* Ag₃CuLa₂ (#69): ML-DFT (r2SCAN) B_0 64 GPa